Approximate values from a learned model for possibly hypothetical materials (not first-principles results):

OsSrBa (I4mm)
functional: ML-r2SCAN
imaginary part of the interband dielectric function at 1.25 eV: 17.6

Bi$_{2}$Y$_{3}$Se (Immm)
functional: ML-r2SCAN
imaginary part of the interband dielectric function at 1.25 eV: 3.29

MnIrIn2 (I4/mmm)
functional: ML-r2SCAN
imaginary part of the interband dielectric function at 1.25 eV: 28.0

TiWN (I4mm)
functional: ML-r2SCAN
imaginary part of the interband dielectric function at 1.25 eV: 21.5

TbIr2C2 (I4/mmm)
functional: ML-r2SCAN
imaginary part of the interband dielectric function at 1.25 eV: 14.3

Cu$_{16}$Fe$_{8}$Zn$_{4}$ScY$_{3}$ (R$\bar{3}$m)
functional: ML-r2SCAN
imaginary part of the interband dielectric function at 1.25 eV: 31.6

Co3Rh2 (R-3m)
functional: ML-r2SCAN
imaginary part of the interband dielectric function at 1.25 eV: 42.7

Y$_{11}$GeTe$_{3}$S$_{5}$Br$_{3}$ (P4/nmm)
functional: ML-r2SCAN
imaginary part of the interband dielectric function at 1.25 eV: 8.2

Ni$_{8}$CuGe$_{3}$Sb$_{2}$ (Fm$\bar{3}$m)
functional: ML-r2SCAN
imaginary part of the interband dielectric function at 1.25 eV: 26.6

Mg2Au4Ni2B (P2/m)
functional: ML-r2SCAN
imaginary part of the interband dielectric function at 1.25 eV: 26.5

Ir2Ag4Pd3 (P-1)
functional: ML-r2SCAN
imaginary part of the interband dielectric function at 1.25 eV: 41.6

Ga$_{2}$Ce (Fd$\bar{3}$m)
functional: ML-r2SCAN
imaginary part of the interband dielectric function at 1.25 eV: 35.6

YS2 (P4/nmm)
functional: ML-r2SCAN+rVV10
imaginary part of the interband dielectric function at 1.25 eV: 0.503

Zr$_{3}$AgO$_{6}$ (R$\bar{3}$)
functional: ML-r2SCAN
imaginary part of the interband dielectric function at 1.25 eV: 0.79

SnRh$_{5}$Tb$_{2}$Ge$_{2}$ (P4/mbm)
functional: ML-r2SCAN
imaginary part of the interband dielectric function at 1.25 eV: 23.7

Cu$_{9}$CaSr$_{2}$ (R$\bar{3}$m)
functional: ML-r2SCAN
imaginary part of the interband dielectric function at 1.25 eV: 25.0

Cu$_{4}$Zr$_{2}$ScSi$_{4}$ (Immm)
functional: ML-r2SCAN
imaginary part of the interband dielectric function at 1.25 eV: 19.1

Cu$_{3}$O$_{7}$ (P$\bar{1}$)
functional: ML-r2SCAN
imaginary part of the interband dielectric function at 1.25 eV: 11.7

RuCrV$_{2}$ (Cmmm)
functional: ML-r2SCAN
imaginary part of the interband dielectric function at 1.25 eV: 39.7

Ag$_{6}$SeS$_{2}$ (C2/m)
functional: ML-r2SCAN+rVV10
imaginary part of the interband dielectric function at 1.25 eV: 5.12

Co$_{2}$PdSe$_{4}$ (P$\bar{4}$2m)
functional: ML-r2SCAN+rVV10
imaginary part of the interband dielectric function at 1.25 eV: 19.6

RhYB$_{4}$ (Pbam)
functional: ML-r2SCAN
imaginary part of the interband dielectric function at 1.25 eV: 17.2

In$_{5}$Mg (Cmme)
functional: ML-r2SCAN
imaginary part of the interband dielectric function at 1.25 eV: 51.8

ZrCoCa (P$\bar{6}$m2)
functional: ML-r2SCAN
imaginary part of the interband dielectric function at 1.25 eV: 23.1